Surrogate-model predictions

| crystal | system | functional | complex binding energy (isolated defects minus complex) for Na_Hf× + Ti_Hf× → (Na_Hf-Ti_Hf)× [eV] |
|---|---|---|---|
| m-HfO2 | complex formed by sodium on the hafnium site and titanium on the hafnium site | ML-estimated HSE | 0.48 |